ML estimates for known or invented materials (not first-principles results).

formula, space group, theory, reflectance (633 nm) [%]
orthorhombic Pd2AuGa, No. 69, ML-r2SCAN meta-GGA, 63
tetragonal Ca4ScAl5, No. 123, ML-r2SCAN meta-GGA, 58
monoclinic Sn5Te6, No. 12, ML-r2SCAN+rVV10, 62
tetragonal SrAgIn2Sn, No. 107, ML-r2SCAN meta-GGA, 59
Be3Cu3Sn8I2, I-4m2, ML-r2SCAN+rVV10, 52
orthorhombic W3IrY2, No. 65, ML-r2SCAN meta-GGA, 56
monoclinic Sr3Ag2P2, No. 12, ML-r2SCAN meta-GGA, 33
cubic YFe4Sn, No. 217, ML-r2SCAN meta-GGA, 55
Sr2Pd6In, C2/m, ML-r2SCAN meta-GGA, 57
trigonal AgGa7Ge3, No. 156, ML-r2SCAN meta-GGA, 70
tetragonal Y6Sc4Al15Zn3Au14, No. 115, ML-r2SCAN meta-GGA, 53
monoclinic Ca3Ru2Pt, No. 11, ML-r2SCAN meta-GGA, 49
tetragonal MgMnAu4, No. 123, ML-r2SCAN meta-GGA, 68
tetragonal RuAuZn, No. 107, ML-r2SCAN meta-GGA, 62
PZrTe2, Amm2, ML-r2SCAN+rVV10, 43
La4Si2C, Cmce, ML-r2SCAN meta-GGA, 45